Formula & Symmetry & System & Theory & Remark & Result \\
\hline
tetragonal BaSr2GaO4F & I4/mcm & vacancy on the oxygen sublattice, at the chemical potential limit most favorable to the defect & ML-r²SCAN with HSE06 band edges & further charges may be stable & defect formation energy E^f for a mid-gap Fermi level 0.89 eV \\
Cs2RbScBr6 & Fm-3m & - & ML-r²SCAN+rVV10 & - & m_h* 2.38 m_e \\